Surrogate-model predictions

Cmc2$_1$ molybdenum diphosphide (111) on a Fm$\bar{3}$m nickel disilicide (111) substrate
functional: surrogate r2SCAN+rVV10
ideal work of separation (W$_{sep}$): 1.95 J m⁻²

Pna2$_1$ zinc silicon nitride (100) on a Pmn2$_1$ Cu$_2$HgSiS$_4$(010) substrate
functional: surrogate r2SCAN+rVV10
ideal work of separation (W$_{sep}$): 1 J m⁻²

Pm$\bar{3}$m ZrRu(111) on a Fm$\bar{3}$m tantalum nitride (100) substrate
functional: surrogate r2SCAN+rVV10
ideal work of separation (W$_{sep}$): 3.37 J m⁻²

tantalum disilicide (11$\bar{2}$1) with a titanium aluminide (101) overlayer
functional: surrogate r2SCAN+rVV10
remark: this method has passed no lab check, and failed one on pairs that react
separation work: 3.58 J m⁻²

P6/mmm TaB2(0001) on I4/mmm Ca4P2O(001)
functional: surrogate r2SCAN+rVV10
remark: this method failed a lab check: work of separation
ideal work of separation (W$_{sep}$): 1.44 J m⁻²

F$\bar{4}$3m aluminum arsenide (100) on a P$\bar{4}$3m copper vanadium selenide (100) substrate
functional: surrogate r2SCAN+rVV10
ideal work of separation (W$_{sep}$): 1.19 J m⁻²

P6$_3$/mmc BaAgSb(0001) on a R$\bar{3}$c aluminum fluoride (0001) substrate
functional: surrogate r2SCAN+rVV10
ideal work of separation (W$_{sep}$): 0.97 J m⁻²

Fd$\bar{3}$m LaMg$_2$(110) on an I$\bar{4}$2m copper zinc germanium selenide (101) substrate
functional: surrogate r2SCAN+rVV10
remark: this method failed a lab check: work of separation
ideal work of separation (W$_{sep}$): 2.42 J m⁻²